Estimates for ideal, clean interfaces

estimated r²SCAN+rVV10 predicts that the β-NaFeO2-type MgSiN2 (100)/Rh (001) interface (remark: this method failed its lab check) has an ideal work of separation of 2.89 J m⁻².

estimated r²SCAN+rVV10 gives a film of hexagonal NbSe2 (0001) on tetragonal TiH2 (112) an ideal work of separation of 1.78 J m⁻².

estimated r²SCAN+rVV10 predicts that Fm-3m Ag(100) on Pnnm CuSe2(010) has an ideal work of separation of 1.1 J m⁻².

estimated r²SCAN+rVV10 predicts that the lithiophosphate-type Li3PO4 (010)/Pb (111) interface (remark: this method failed a lab check: a work of adhesion's change between two substrates) has an ideal work of separation of 0.35 J m⁻².

estimated r²SCAN+rVV10 gives R3m InSe(0001) on R-3m CsICl2(01-12) an ideal work of separation of 0.13 J m⁻².

estimated r²SCAN+rVV10 predicts that a film of cubic K2Te (110) on tetragonal CoF2 (100) has an ideal work of separation of 0.74 J m⁻².

estimated r²SCAN+rVV10 gives P6/mmm LaCu2(10-11) on P-6m2 TaN(10-10) an ideal work of separation of 2.23 J m⁻².

estimated r²SCAN+rVV10 gives a film of hexagonal Be (0001) on monoclinic Co2Al9 (101) an ideal work of separation of 2.83 J m⁻².

estimated r²SCAN+rVV10 predicts that a film of tetragonal V8N (110) on cubic ZnTe (110) (remark: this method failed a lab check: work of separation) has an ideal work of separation of 2.11 J m⁻².

estimated r²SCAN+rVV10 predicts that a film of orthorhombic PbCl2 (101) on tetragonal AuI (001) has an ideal work of separation of 0.18 J m⁻².

estimated r²SCAN+rVV10 predicts that Ru(0001) on N-ended Ta2N(0001) (ε-Fe2N structure) (remark: this method has passed no lab check, and failed one on pairs that react) has an ideal work of separation of 2.92 J m⁻².

estimated r²SCAN+rVV10 predicts that a film of trigonal Co2AlSi2 (01-11) on hexagonal LiPd (10-10) has an ideal work of separation of 3.21 J m⁻².

estimated r²SCAN+rVV10 predicts that a film of trigonal PtS2 (0001) on cubic PbS (100) has an ideal work of separation of 0.4 J m⁻².

estimated r²SCAN+rVV10 gives CoAl(110) on Li-ended LiAlO2(101) (γ-LiAlO2 structure) (remark: this method failed a lab check: a work of adhesion's change between two substrates) an ideal work of separation of 0.87 J m⁻².

estimated r²SCAN+rVV10 gives a film of tetragonal Hf2Ge (211) on tetragonal MnPt (110) an ideal work of separation of 3.75 J m⁻².

estimated r²SCAN+rVV10 predicts that R-3m LiPb(01-12) on R-3c GaF3(01-12) (remark: this method failed a lab check: work of separation) has an ideal work of separation of 0.93 J m⁻².

estimated r²SCAN+rVV10 gives a film of cubic SrHg (110) on hexagonal TaSi2 (10-10) an ideal work of separation of 2.04 J m⁻².

estimated r²SCAN+rVV10 gives the B-terminated aluminium diboride-type TaB2 (0001)/CuZn (110) interface (remark: this method has passed no lab check, and failed one on pairs that react) an ideal work of separation of 2.56 J m⁻².

estimated r²SCAN+rVV10 predicts that a film of hexagonal Hf (0001) on rhombohedral PtCoO2 (01-12) has an ideal work of separation of 4.68 J m⁻².

estimated r²SCAN+rVV10 predicts that a film of cubic Fe4N (110) on cubic Li (110) has an ideal work of separation of 2.04 J m⁻².

estimated r²SCAN+rVV10 predicts that I4/mmm Gd2BiO2(001) on Fd-3m LaNi2(100) has an ideal work of separation of 2.44 J m⁻².

estimated r²SCAN+rVV10 gives a film of cubic YSe (100) on cubic MgO (100) (remark: this method failed a lab check: work of separation) an ideal work of separation of 0.4 J m⁻².

estimated r²SCAN+rVV10 gives a film of cubic La (100) on monoclinic NdPO4 (010) (remark: this method failed a lab check: work of separation) an ideal work of separation of 1.38 J m⁻².

estimated r²SCAN+rVV10 gives a film of orthorhombic NiSb2 (101) on hexagonal CuS (0001) an ideal work of separation of 1.05 J m⁻².

estimated r²SCAN+rVV10 predicts that a film of hexagonal TaB2 (0001) on cubic Ac (100) has an ideal work of separation of 3.14 J m⁻².

estimated r²SCAN+rVV10 predicts that a film of hexagonal Pd2Ge (10-10) on cubic TaN (100) has an ideal work of separation of 2.4 J m⁻².

estimated r²SCAN+rVV10 gives a film of cubic AuZn (100) on cubic Bi2Ir2O7 (100) an ideal work of separation of 2.27 J m⁻².

estimated r²SCAN+rVV10 predicts that P4/nmm AcOCl(001) on F-43m NbRuSb(100) has an ideal work of separation of 1.06 J m⁻².

estimated r²SCAN+rVV10 predicts that the TiAl-terminated antiperovskite-type Ti3AlN (001)/Cu3Au (111) interface (remark: this method has passed no lab check, and failed one on pairs that react) has an ideal work of separation of 3.01 J m⁻².

estimated r²SCAN+rVV10 predicts that a film of hexagonal Ti3SiC2 (10-12) on cubic Rh (100) has an ideal work of separation of 4.33 J m⁻².

estimated r²SCAN+rVV10 predicts that a film of tetragonal FeNi (001) on cubic NaCl (100) (remark: this method failed a lab check: work of separation) has an ideal work of separation of 0.45 J m⁻².

estimated r²SCAN+rVV10 gives a film of cubic SmRh (111) on trigonal PdTe2 (0001) an ideal work of separation of 2.26 J m⁻².